Machine-learning estimates, not calculations

| Crystal | Space group | Case | Functional | Result |
|---|---|---|---|---|
| bixbyite indium oxide | Ia3̄, No. 206 | Cl_O–W_In center | ML-hybrid DFT (HSE06) | association energy (positive = bound) for neutral defects -0.73 eV |
| alpha-Al2O3 | R-3c | interstitial Cr next to interstitial O | ML-estimated hybrid DFT (HSE06) | association energy (positive = bound) for E_F at the CBM 0.08 eV |
| 2H-molybdenum disulfide | P6₃/mmc, No. 194 | N_S–Feᵢ center | ML-hybrid DFT (HSE06) | association energy (positive = bound) for (N_S-Feᵢ)⁺¹ formed from N_S⁻¹ + Feᵢ⁺² 1.56 eV |
| monoclinic HfO2 | P21/c | Ca on Hf's site next to Li on Hf's site | ML-predicted hybrid DFT (HSE06) | association energy (positive = bound) for neutral defects 1.25 eV |
| hexagonal gallium nitride | - | Mn_Ga–Kᵢ center | ML-hybrid DFT (HSE06) | association energy (positive = bound) for E_F at midgap 0.71 eV |
| wurtzite aluminum nitride | - | Fe_Al–Sn_Al center | ML-hybrid DFT (HSE06) | association energy (positive = bound) for (Fe_Al-Sn_Al)⁰ formed from Fe_Al⁻¹ + Sn_Al⁺¹ 0.65 eV |
| rutile titanium dioxide | - | C_O–Ga_Ti center | estimated hybrid DFT (HSE06) | association energy (positive = bound) for (C_O-Ga_Ti)⁻³ formed from C_O⁻² + Ga_Ti⁻¹ 0.02 eV |
| rutile SnO2 | P42/mnm | Y on Sn's site next to interstitial Cl | estimated hybrid DFT (HSE06) | association energy (positive = bound) for (Y_Sn-Clᵢ)⁺¹ formed from Y_Sn⁰ + Clᵢ⁺¹ 1.05 eV |
| alpha-quartz SiO2 | P3221 | Al on Si's site next to interstitial H | surrogate hybrid DFT (HSE06) | association energy (positive = bound) for E_F at the CBM -0.9 eV |
| rhombohedral lanthanum aluminate | - | V_O–Cuᵢ center | estimated hybrid DFT (HSE06) | association energy (positive = bound) for neutral defects 1.49 eV |
| 4H-silicon carbide | - | Cl_Si–Cᵢ center | ML-hybrid DFT (HSE06) | association energy (positive = bound) for (Cl_Si-Cᵢ)⁻¹ formed from Cl_Si⁻¹ + Cᵢ⁰ 4.2 eV |
| h-boron nitride | P6₃/mmc, No. 194 | Mo_B–Bᵢ center | ML-estimated hybrid DFT (HSE06) | association energy (positive = bound) for neutral defects 3.82 eV |
| diamond cubic Si | Fd-3m | N on Si's site next to interstitial Si | surrogate hybrid DFT (HSE06) | association energy (positive = bound) for neutral defects 3.06 eV |
| beta-silicon nitride | - | B_Si–V_Si center | ML-estimated hybrid DFT (HSE06) | association energy (positive = bound) for (B_Si-V_Si)⁻³ formed from B_Si⁻¹ + V_Si⁻² -0.53 eV |
| bixbyite scandium oxide | - | B_Sc–V_Sc center | ML-estimated hybrid DFT (HSE06) | association energy (positive = bound) for (B_Sc-V_Sc)⁰ formed from B_Sc⁰ + V_Sc⁰ 1.01 eV |
| HfSiO4 | I41/amd | Ga on Hf's site next to Sr on Si's site | estimated hybrid DFT (HSE06) | association energy (positive = bound) for (Ga_Hf-Sr_Si)⁻² formed from Ga_Hf⁻¹ + Sr_Si⁻¹ 0.89 eV |
| zinc-blende ZnSe | F4̄3m, No. 216 | Lu_Zn–V_Se center | ML-predicted hybrid DFT (HSE06) | association energy (positive = bound) for neutral defects 0.67 eV |
| monoclinic gallium oxide | - | Li_Ga–V_Ga center | estimated hybrid DFT (HSE06) | association energy (positive = bound) for (Li_Ga-V_Ga)⁺¹ formed from Li_Ga⁰ + V_Ga⁺¹ 1.32 eV |
| zinc-blende SiGe | F-43m | Pd on Si's site next to interstitial O, an ordered alloy | ML-hybrid DFT (HSE06) | association energy (positive = bound) for E_F at midgap 0.35 eV |
| diamond-cubic germanium | Fd3̄m, No. 227 | C_Ge–Zn_Ge center | estimated hybrid DFT (HSE06) | association energy (positive = bound) for (C_Ge-Zn_Ge)⁻² formed from C_Ge⁰ + Zn_Ge⁻² 0.4 eV |
| zinc-blende ZnS | - | Na_Zn–Mnᵢ center | ML-predicted hybrid DFT (HSE06) | association energy (positive = bound) for (Na_Zn-Mnᵢ)⁺² formed from Na_Zn⁻¹ + Mnᵢ⁺³ 1.72 eV |
| HZO | Pc, No. 7 | Zr_Hf–V_O center, alloy with ordered site occupancy | surrogate hybrid DFT (HSE06) | association energy (positive = bound) for (Zr_Hf-V_O)⁺¹ formed from Zr_Hf⁰ + V_O⁺¹ 0.12 eV |
| zinc-blende gallium arsenide | - | Al_Ga–Fe_Ga center | ML-estimated hybrid DFT (HSE06) | association energy (positive = bound) for neutral defects 0.03 eV |
| rock-salt magnesium oxide | - | As_O–Sc_Mg center | surrogate hybrid DFT (HSE06) | association energy (positive = bound) for (As_O-Sc_Mg)⁺¹ formed from As_O⁰ + Sc_Mg⁺¹ 0.19 eV |
| zinc-blende indium phosphide | F4̄3m, No. 216 | W_In–Feᵢ center | surrogate hybrid DFT (HSE06) | association energy (positive = bound) for E_F at the CBM 0.51 eV |
| tetragonal SrTiO3 | I4/mcm | Al on Ti's site next to interstitial Cl | surrogate hybrid DFT (HSE06) | association energy (positive = bound) for (Al_Ti-Clᵢ)⁻² formed from Al_Ti⁻¹ + Clᵢ⁻¹ 0.17 eV |
| 2H-tungsten diselenide | P6₃/mmc, No. 194 | N_Se–Re_W center | estimated hybrid DFT (HSE06) | association energy (positive = bound) for (N_Se-Re_W)⁰ formed from N_Se⁻¹ + Re_W⁺¹ 0.42 eV |
| diamond (carbon) | - | Ga_C–In_C center | ML-hybrid DFT (HSE06) | association energy (positive = bound) for (Ga_C-In_C)⁺² formed from Ga_C⁺¹ + In_C⁺¹ 4.12 eV |
| zircon (ZrSiO₄) | - | Li_Si–Na_Si center | estimated hybrid DFT (HSE06) | association energy (positive = bound) for (Li_Si-Na_Si)⁻¹ formed from Li_Si⁰ + Na_Si⁻¹ 2.11 eV |
| InGaZnO<sub>4</sub> (indium gallium zinc oxide) | P2/m, No. 10 | B substitutional on Zn next to the H interstitial, modeled as an ordered alloy | surrogate hybrid DFT (HSE06) | association energy (positive = bound) for neutral defects 0.19 eV |
| wurtzite zinc oxide | P6₃mc, No. 186 | Cu_Zn–Feᵢ center | estimated hybrid DFT (HSE06) | association energy (positive = bound) for (Cu_Zn-Feᵢ)⁺² formed from Cu_Zn⁰ + Feᵢ⁺² 0.57 eV |
| zinc-blende cadmium telluride | F4̄3m, No. 216 | Al_Cd–Si_Cd center | surrogate hybrid DFT (HSE06) | association energy (positive = bound) for E_F at midgap -0.41 eV |